Approximate values from a learned model (not calculations)

When magnesium sulfate (space group P2_1/c, No. 14) is calculated with ML-r²SCAN, the estimated E_g is 6.7 eV.
We ran ML-r²SCAN on a TiRh3 contact on Si(111), with interfacial Ga and found that its specific interface energy γ_i is -0.9 J m-2.
We ran ML-HSE06 with spin–orbit coupling on the junction between AlP and AlAsP (P content 68.75%), strained to GaP (001) (remark: this method failed a lab check) and found that its valence band lineup (AlP measured from AlAs0.3125P0.6875) is -0.3 eV.
When Mg7Sn2Mn7O16 (magnesium tin manganese oxide) (space group P-42m, No. 111) is calculated with ML-r²SCAN+U, the shear modulus is 60 GPa.
When Si3Ge(112) (P-4m2) [diamond structure (110)]/Ca2AsI(10-14) (R-3m) is calculated with ML-r²SCAN+rVV10 with HSE06 band edges, the valence band lineup (Si3Ge measured from Ca2AsI) is 0.7 eV.
When a Zn3Fr2TeO2F10(001) slab (space group P2_1, No. 4) is calculated with ML-r²SCAN, the surface energy γ is 0.3 J m-2.
When the (10-1) surface of Nb12MoS33 (space group C2) is calculated with ML-r²SCAN+rVV10, the IP is 5.5 eV.
We ran ML-HSE06 with spin–orbit coupling on In0.0625Al0.3125Ga0.625Sb/In0.5625Ga0.4375As on GaAs(001) (remark: this method failed a lab check) and found that its conduction band lineup (In0.5625Ga0.4375As measured from In0.0625Al0.3125Ga0.625Sb) is -0.5 eV.
When the junction between β-Al1.25In0.5Ga0.25O3 and β-(In0.125Ga0.875)2O3, strained to β-Ga2O3 (010) is calculated with an ML model of a dielectric-dependent hybrid with spin–orbit coupling (remark: this method failed a lab check), the conduction band lineup (β-In0.25Ga1.75O3 measured from β-Al1.25In0.5Ga0.25O3) is -0.6 eV.
We ran ML-HSE06 with spin–orbit coupling on AlAs/In0.5Al0.5As0.875Sb0.125 on In0.375Al0.625As(001) (remark: this method failed a lab check) and found that its valence band lineup (AlAs measured from In0.5Al0.5As0.875Sb0.125) is -0.4 eV.
When intermetallic ZrAuIn4 (space group P4/mmm, No. 123) is calculated with ML-r²SCAN, the bulk modulus is 82 GPa.
When Nd2ZrTaSb4 (neodymium zirconium tantalum antimonide) (space group C2/c, No. 15) is calculated with ML-r²SCAN, the bulk modulus is 81 GPa.
We ran ML-r²SCAN on KBiF4 (potassium bismuth fluoride) (space group Pnma, No. 62) (temperature: 300) and found that its average lattice thermal conductivity κ_L at 300 K without isotope scattering (Boltzmann transport equation, r2SCAN) is 1.1 W/(m K).
We ran ML-r²SCAN+rVV10 on a neutral O monovacancy (V_{O}) in copper germanate (space group Pmma, No. 51) (O-rich limit) and found that its formation enthalpy is 3.2 eV.
We ran ML-r²SCAN on Ag8V5O14 (silver vanadium oxide) (space group P2_1/m, No. 11) and found that its shear modulus is 27 GPa.
When HfFePO6 (space group R3c, No. 161) is calculated with ML-r²SCAN, the r2SCAN high-frequency relative permittivity is 4.0.